Surrogate-model predictions

{"formula": "quartz-type GeO2", "case": "complex of substitutional Ga on the O sublattice and an extra, interstitial Cu atom", "xc": "ML-estimated HSE06", "binding energy for Ga_O(-1) + Cu_i(-1) → Ga_O–Cu_i(-2) [eV]": 0.8}
{"formula": "zinc-blende GaAs", "case": "Ti on Ga's site next to a vacancy of Ga", "xc": "estimated HSE06", "binding energy of the -2 complex [eV]": 0.91}
{"formula": "molybdenite (MoS2)", "sg": "P63/mmc", "case": "extra, interstitial H atom beside a Co interstitial", "xc": "surrogate HSE06", "binding energy, neutral complex from neutral partners [eV]": 1.06}
{"formula": "Hf0.5Zr0.5O2 in hafnia's polar orthorhombic form, with Hf and Zr in alternate (001) planes", "case": "Al atom occupying a Hf site next to substitutional K on the Zr sublattice", "xc": "estimated HSE06", "binding energy (positive if they attract) (Al_Hf(-1) + K_Zr(-3) → Al_Hf–K_Zr(-4)) [eV]": 0.19}
{"formula": "wurtzite AlN", "sg": "P63mc", "case": "C interstitial paired with a K interstitial", "xc": "estimated HSE06", "neutral binding energy [eV]": 3.3}
{"formula": "wurtzite ZnO", "case": "cadmium on the zinc site paired with gallium in place of one oxygen atom", "xc": "surrogate HSE06", "binding energy (positive if they attract) (Fermi level at the conduction band's bottom) [eV]": 0.18}
{"formula": "h-BN", "sg": "P63/mmc", "case": "Ag on B's site next to As on B's site", "xc": "surrogate HSE06", "binding energy (positive if they attract) (Fermi level at mid-gap) [eV]": 2.81}
{"formula": "monoclinic ZrO2", "sg": "P21/c", "case": "B on Zr's site next to interstitial vanadium (V, which isn't a vacancy)", "xc": "ML-predicted HSE06 hybrid DFT", "binding energy for B(Zr)⁻ + vanadium(i)⁻ -> (B(Zr)-vanadium(i))²⁻ (> 0 is attractive) [eV]": 1.72}
{"formula": "hexagonal La2O3", "case": "Y at a La site beside an In atom occupying a La site", "xc": "estimated HSE06", "binding energy (positive if they attract) (Fermi level at the conduction band's bottom) [eV]": -0.06}
{"formula": "β-Si3N4", "case": "As on Si's site next to O on N's site", "xc": "ML-predicted HSE06", "charge-conserving binding energy for As_Si(-1) + O_N(-3) → As_Si–O_N(-4) [eV]": 0.91}
{"formula": "4H-SiC", "case": "S_Si-Li_i complex", "xc": "ML-HSE06", "binding energy of the neutral pair [eV]": 1.23}
{"formula": "diamond-cubic Ge", "sg": "Fd-3m", "case": "In on Ge's site next to interstitial C", "xc": "ML-HSE06", "binding energy evaluated at mid-gap [eV]": 0.55}
{"formula": "bixbyite In2O3", "case": "S_O-Zr_In pair", "xc": "ML-predicted HSE06", "association energy for S_O(0) + Zr_In(+1) → S_O–Zr_In(+1) [eV]": -0.25}
{"formula": "α-Al2O3", "case": "interstitial Cu atom in the first coordination shell of the C-on-Al substitution", "xc": "ML-estimated HSE06", "fixed-charge binding energy for C_Al(-3) + Cu_i(0) → C_Al–Cu_i(-3) [eV]": 4.67}
{"formula": "wurtzite BeO", "case": "one As atom in place of a host O atom as a nearest neighbour of F substituting for O", "xc": "surrogate HSE06", "binding energy evaluated at the conduction band's bottom [eV]": -0.38}
{"formula": "polar orthorhombic HfO2", "sg": "Pca21", "case": "Si substituting for Hf in the first coordination shell of the Te-on-O substitution", "xc": "ML-HSE06", "Fermi-level-dependent binding energy at the host's own trapped hole's level [eV]": 2.26}
{"formula": "β-Ga2O3", "case": "interstitial Ga atom adjacent to an empty O lattice site", "xc": "ML-HSE06", "binding energy for v_O(0) + Ga_i(+3) → v_O–Ga_i(+3) [eV]": 1.1}
{"formula": "C", "sg": "Fd-3m", "case": "Pt_C substitution beside indium on the carbon site", "xc": "ML-predicted HSE06", "pair binding energy (In_C(0) + Pt_C(+1) → In_C–Pt_C(+1)) [eV]": 4.26}
{"formula": "zinc-blende InP", "sg": "F-43m", "case": "interstitial Cl next to interstitial Cl", "xc": "estimated HSE06", "pair binding energy at total charge 0 [eV]": 1.08}
{"formula": "tetragonal SrTiO3", "case": "1NN complex of Na substituting for Sr with N on the O sublattice", "xc": "ML-HSE06", "binding energy (positive if they attract) (between neutral defects) [eV]": 1.23}
{"formula": "rutile SnO2", "sg": "P42/mnm", "case": "Sc on Sn's site next to Se on O's site", "xc": "ML-predicted HSE06", "binding energy (positive if they attract) (Fermi level at the valence band's top) [eV]": 1.98}
{"formula": "bulk 2H-WS2", "case": "Cd_W-Fe_W pair", "xc": "surrogate HSE06", "binding energy for Cd_W(0) + Fe_W(0) → Cd_W–Fe_W(0) [eV]": 0.42}
{"formula": "crystalline InGaZnO4, with Ga and Zn ordered in rows", "case": "vacancy of Zn next to interstitial Fe", "xc": "ML-HSE06", "binding energy evaluated at the conduction band's bottom [eV]": 2.17}
{"formula": "zinc-blende GaSb", "case": "As on Sb's site next to interstitial Li", "xc": "ML-estimated HSE06", "stabilization energy of the pair in As_Sb(0) + Li_i(+1) → As_Sb–Li_i(+1) [eV]": -0.03}
{"formula": "zircon, ZrSiO4", "case": "extra, interstitial Mn atom beside Mo replacing a Si atom", "xc": "estimated HSE06", "pair binding energy at total charge -1 [eV]": 1.21}
{"formula": "α-quartz SiO2", "sg": "P3221", "case": "As_O substitution next to beryllium on the silicon site", "xc": "surrogate HSE06", "binding energy with the Fermi level at the valence band's top [eV]": 7.01}
{"formula": "rhombohedral LaAlO3", "case": "interstitial Ni next to Ag occupying one Al site", "xc": "surrogate HSE06", "energy lowering upon pairing, Ag_Al(0) + Ni_i(+3) → Ag_Al–Ni_i(+3) [eV]": 1.08}
{"formula": "zinc-blende ZnSe", "case": "first-neighbour pair formed by interstitial C and the Fe interstitial", "xc": "surrogate HSE06", "binding energy evaluated at the conduction band's bottom [eV]": 0.77}
{"formula": "rock-salt MgO", "case": "complex of I replacing an O atom and substitutional Na on the Mg sublattice", "xc": "ML-estimated HSE06", "complex binding energy for total charge +2 [eV]": 1.89}
{"formula": "bixbyite Sc2O3", "case": "Cd at a Sc site next to substitutional Zn on the Sc sublattice", "xc": "ML-estimated HSE06", "energy lowering upon pairing, Cd_Sc(-1) + Zn_Sc(-1) → Cd_Sc–Zn_Sc(-2) [eV]": -0.12}
{"formula": "Si2N2O", "sg": "Cmc21", "case": "F replacing a N atom paired with Li at a Si site", "xc": "ML-HSE06", "binding energy (positive if they attract) (F_N(+2) + Li_Si(-1) → F_N–Li_Si(+1)) [eV]": 3.44}
{"formula": "cubic Y2O3", "case": "nearest-neighbor pair of a Mn_i interstitial and a V_O vacancy", "xc": "estimated HSE06", "association energy for v_O(0) + Mn_i(-1) → v_O–Mn_i(-1) [eV]": 0.88}